README: all listed values are machine-learned estimates of what the stated method would give and should not be cited as calculations or measurements. Some random noise has been added.

The ML-HSE06 value of the binding energy (neutral defects, > 0 is attractive) for a defect pair of La at a substitutional site and Co at a substitutional site in silicon is 2.0 eV.
For the Al(i)-Cu(Si) associate in zinc blende SiGe (F-43m, an ordered alloy), ML-HSE06 gives the association energy for neutral defects (> 0 is attractive) as 2.5 eV.
ML-HSE06 puts the total vacancy-dopant binding energy for a dopant-vacancy complex of composition SNV in diamond-cubic germanium (Fd-3m, #227) (remark: all defects neutral) at 3.7 eV.
According to ML-HSE06, the binding energy (positive if they attract) (between neutral defects) for H on Si's site next to interstitial Hf in zinc-blende SiGe (F-43m, an ordered alloy) equals 3.1 eV.
If ML-HSE06 is used for a defect pair of the hydrogen interstitial and a silver substitutional on germanium in zinc blende Si0.5Ge0.5 (F-43m, No. 216, ordered arrangement of the alloy atoms), the resulting binding energy (positive if they attract) (between neutral defects) is about 1.59 eV.
Result for interstitial S next to interstitial Zn in diamond-cubic Ge (Fd-3m), ML-HSE06 level, binding energy (positive if they attract) (between neutral defects): 1.2 eV.
Estimated complex binding energy (neutral defects, energy released on pairing) for substitutional Mg complexed with substitutional Se in α-germanium (ML-HSE06): 2.5 eV.
In the ML-HSE06 description of a complex of calcium incorporated on the germanium sublattice and rhenium incorporated on the silicon sublattice (Ca_Ge–Re_Si) in zinc-blende SiGe (ordered alloy), the E_bind (positive if bound) for neutral defects is about 2.7 eV.
As for a Fe–H defect pair (Fe<sub>i</sub>–H<sub>Ge</sub>) in zincblende Si<sub>0.5</sub>Ge<sub>0.5</sub> (an ordered alloy), the association energy for neutral defects (positive if bound) with ML-HSE06 comes out at about 3.3 eV.
